Properties predicted by machine learning for real and hypothetical materials (not first-principles results).

With ML-DFT-r2SCAN, we obtain for the TiSb2/β-Ga2O3(-201) interface an areal energy density of the interface of -1.71 J/m².

Calculations on the Zr2Si/InAlAs2(110) interface with ML-DFT-r2SCAN yield an areal energy density of the interface of 0.51 J/m².